Surrogate-model predictions

Calculations on O-site As with an adjacent O vacancy carrying total charge +3 in hexagonal La2O3 with ML-r2SCAN yield a rate-limiting migration barrier of 1.65 eV. With ML-estimated HSE06, we obtain for an Y atom occupying a Ga site beside W in place of one Ga atom in zinc-blende GaP [F-43m] a binding energy (positive if they attract) (W_Ga(0) + Y_Ga(0) → W_Ga–Y_Ga(0)) of 0.14 eV.